Compound, Space group, Method, Phonon free energy F_ph(600 K) [meV per atom]
Mg2BaSb2, P-3m1, ML-r²SCAN+rVV10, -187